Estimated by a model fitted to DFT

1. Si2N2O (space group Cmc21), complex of a nitrogen interstitial and a Ni_i interstitial: ML-estimated HSE06 (remark: shallow levels aren't counted) +1/0 level relative to the VBM 1.95 eV
2. wurtzite AlN (space group P63mc), Se on N's site next to Zr on Al's site: estimated HSE06 (remark: shallow levels aren't counted) +2/+1 ionization level above the VBM 3.56 eV
3. rutile GeO2, Ga substituting for O next to a Ni atom at an interstitial site: estimated HSE06 (remark: shallow levels aren't counted) ε(+3/+2) referenced to the valence band edge 1.42 eV
4. diamond, Bi_C-O_i pair: ML-predicted HSE06 (remark: shallow levels aren't counted) transition level above valence band (+1/-1) 2.51 eV
5. bixbyite In2O3 (space group Ia-3), Li_In substitutional defect paired with a single Li interstitial at nearest-neighbour distance: estimated HSE06 (remark: shallow levels aren't counted) ε(+1/0) referenced to the valence band edge 0.66 eV
6. InGaZnO4 (space group P2/m), complex of substitutional Fe on the Zn sublattice and La at a Ga site, an ordered alloy: ML-estimated HSE06 (remark: shallow levels aren't counted) +2/+1 level relative to the VBM 0.23 eV
7. beta-Ga2O3 (space group C2/m), nearest-neighbor pair of interstitial N and Sr substituting for Ga: ML-estimated HSE06 (remark: shallow levels aren't counted) thermodynamic +2/+1 level above the valence band 0.51 eV
8. bixbyite Y2O3, nearest-neighbor pair of Zn in place of one Y atom and In at an Y site: ML-estimated HSE06 (remark: shallow levels aren't counted) 0/-1 level, VBM-referenced 1.16 eV
9. wurtzite GaN, Al_Ga-Si_N complex: estimated HSE06 (remark: shallow levels aren't counted) transition level for +1/0 relative to the VBM 1.17 eV
10. fluorite CaF2, vacancy on the Ca sublattice directly beside a single Li interstitial: surrogate HSE06 (remark: shallow levels aren't counted) 0/-1 level relative to the VBM 1.39 eV
11. hexagonal La2O3, Al at a site normally held by La and a single Na interstitial on neighbouring sites: estimated HSE06 (remark: shallow levels aren't counted) ε(+1/0) referenced to the valence band edge 4.78 eV
12. 4H-SiC, B_C-Cl_i pair: estimated HSE06 (remark: shallow levels aren't counted) thermodynamic +1/0 level above the valence band 0.66 eV
13. monoclinic HfO2, K substituting for Hf next to Sn in place of one Hf atom: ML-HSE06 (remark: shallow levels aren't counted) position of the -3/-5 level above the VBM 5.16 eV
14. rutile SnO2, nearest-neighbour pair of one Zn atom in place of a host Sn atom and the Li_i defect: ML-estimated HSE06 (remark: shallow levels aren't counted) thermodynamic 0/-1 level above the valence band 0.82 eV
15. α-Al2O3 (space group R-3c), Te_O-V_Al complex: ML-estimated HSE06 (remark: shallow levels aren't counted) +4/+3 level relative to the VBM 0.35 eV
16. rhombohedral LaAlO3, one Zn atom in place of a host Al atom and the Y_Al substitutional defect on neighbouring sites: estimated HSE06 (remark: shallow levels aren't counted) thermodynamic +1/0 level above the valence band 0.55 eV